ML estimates for known or invented materials (not first-principles results)

Q: What does ML-r2SCAN give for Pd9Ga2Te in P4/mmm?
A: The elastic stiffness constant C44 is 63.0 GPa.

Task: estimate the ML-DD-r2SCANH with spin-orbit coupling result for PtV2O7 in P2_1/c.
Answer: bandgap difference (lowest direct − fundamental, DD-r2SCANH) 0.030 eV